Estimated by a model fitted to DFT

## monoclinic Lu$_{2}$WO$_{6}$(001) with a rhombohedral LaAlO$_{3}$(11-20) overlayer
estimated r²SCAN+rVV10 results
work of separation: 2.28 J/m²

## Mg(0001) on N-ended Ta2N(11−21) (ε-Fe2N structure)
estimated r²SCAN+rVV10 results
remark: this method has passed no lab check, and failed one on pairs that react
work of separation: 1.98 J/m²

## Pm-3m LaSn3(111) on R-3m PtTe(0001)
estimated r²SCAN+rVV10 results
work of separation: 1.01 J/m²

## P41212 SiO2(101) on P-3m1 MgO2H2(0001)
estimated r²SCAN+rVV10 results
work of separation: 0.77 J/m²